* TmCo5P3 (Pnma): ML-r2SCAN lowest bulk plasmon energy 22 eV